Approximate values from a learned model for possibly hypothetical materials

With ML-r2SCAN+rVV10 with HSE06 band edges, we obtain for a cuprite Cu2O(110)/hexagonal MoSe2(0001) stack a barrier height for holes going from the film to the substrate of 0.3 eV.
With ML-r2SCAN+rVV10 with HSE06 band edges, we obtain for a rhombohedral Bi2Se3(0001)/cubic Cu3NbSe4(110) stack a barrier height for holes going from the film to the substrate of -0.6 eV.
With ML-r2SCAN+rVV10 with HSE06 band edges, we obtain for a cubic C(111)/tetragonal SnO2(100) stack a barrier height for holes going from the film to the substrate of 1.6 eV.
With ML-r2SCAN+rVV10 with HSE06 band edges, we obtain for a cubic BaF2(110)/trigonal HfS2(0001) stack a barrier height for holes going from the film to the substrate of -1.6 eV.
With ML-r2SCAN+rVV10 with HSE06 band edges, we obtain for a monoclinic AlWO4(20-1)/orthorhombic ScAlN2(110) [wurtzite (10-10)] stack a barrier height for holes going from the film to the substrate of -0.7 eV.
With ML-r2SCAN+rVV10 with HSE06 band edges, we obtain for a rhombohedral B6As(10-11)/trigonal TiS2(0001) stack a barrier height for holes going from the film to the substrate of -1.5 eV.
Calculations on Pm-3m SrTiO3(110) on Cc Cu2SiSe3(010) with ML-r2SCAN+rVV10 with HSE06 band edges yield a barrier height for holes going from the film to the substrate of -2.9 eV.
With ML-r2SCAN+rVV10 with HSE06 band edges, we obtain for a PbFCl-type LaSF(001)/orthorhombic Rb2PtS2(011) stack, fit 3 a barrier height for holes going from the film to the substrate of -2.2 eV.